{"compound": "cubic RbCl(100) with a tetragonal MgF2(100) overlayer", "method": "ML-r2SCAN+rVV10 with HSE06 band edges", "VBO (MgF2 − RbCl) [eV]": -3.14}
{"compound": "Y2HoScO6", "space_group": "P1", "method": "ML-r2SCAN", "remark": "without LO-TO splitting", "highest Γ-point phonon frequency [cm-1]": 614}
{"compound": "a-SiO2-MgO-Y2O3-Al2O3 (molar ratio 55.5:28.9:8.7:6.9)", "method": "ML-r2SCAN", "remark": "a learned potential made the glass", "predicted energy gap including band tails [eV]": 4.49}
{"compound": "Nb3Sn on CdSe(0001)", "method": "ML-r2SCAN", "interface energy [J m-2]": 0.34}
{"compound": "MnTiO4", "space_group": "P2/c", "method": "ML-r2SCAN+U", "formation enthalpy [eV per atom]": -2.56}
{"compound": "barium yttrium zirconium oxide (Ba16YZr7O32)", "space_group": "P4/mmm", "method": "ML-r2SCAN", "formation enthalpy [eV per atom]": -3.32}
{"compound": "Al4NiTe3O14", "space_group": "Fd-3", "method": "ML-r2SCAN+U", "CBM effective mass [m_0]": 1.86}
{"compound": "YAsO4", "space_group": "I41/a", "method": "ML-r2SCAN", "optical permittivity ε_opt": 3.70}
{"compound": "a-Al0.56Si0.44O0.84N0.59", "method": "ML-r2SCAN with HSE06's shift", "remark": "a learned potential made the glass; this method failed a lab check", "predicted Tauc-plot optical bandgap [eV]": 5.07}
{"compound": "a-Al2O3-La2O3-SiO2 (molar ratio 41.5:21.1:37.4)", "method": "ML-r2SCAN with HSE06's shift", "remark": "a learned potential made the glass; this method failed a lab check", "predicted Tauc-plot optical bandgap [eV]": 6.34}
{"compound": "ScPS4", "space_group": "C2/m", "method": "ML-r2SCAN+rVV10", "shear modulus G [GPa]": 13.9}
{"compound": "barium scandium telluride (Ba2Sc2Te5)", "space_group": "C2/m", "system": "substitutional silver impurity at the tellurium site (Ag_Te), optimal growth conditions for forming the defect", "method": "ML-r2SCAN+rVV10 with HSE06 band edges", "remark": "further charges may be stable", "defect formation energy at mid-gap [eV]": 1.58}